hexagonal V₃AsSe₃ (P6₃/m) / ML-r2SCAN / formation energy -0.85 eV/atom
monoclinic intermetallic Ba₂Ir₂Sn (001) (C2/c) / ML-r2SCAN / work function 2.34 eV